crystal; theory; remark; work of separation (WoS) [J/m²]
Mg(0001)/A-type sesquioxide-structured La2O3(0001) interface; ML-r2SCAN+rVV10; this method failed a lab check; 0.72
Ir(111)/fluorite-structured CoSi2(111) interface; ML-r2SCAN+rVV10; this method failed a lab check; 4.34
Ce(111) on RuB2(110) (ruthenium diboride structure); ML-r2SCAN+rVV10; this method failed a lab check; 3.97
Al(111)/aluminium diboride-structured MgB2(10−11) interface; ML-r2SCAN+rVV10; this method failed a lab check; 2.11
Li(110)/γ-LiAlO2-structured LiAlO2(100) interface; ML-r2SCAN+rVV10; this method failed a lab check; 0.53
Re(0001)/molybdenum disilicide-structured MoSi2(110) interface; ML-r2SCAN+rVV10; this method failed a lab check; 4.95
Pb(001) on VSi-ended V3Si(001) (A15 structure); ML-r2SCAN+rVV10; this method failed a lab check; 1.95
Ba(110)/SrO-terminated cubic perovskite-structured SrTiO3(001) interface; ML-r2SCAN+rVV10; this method failed a lab check; 1.04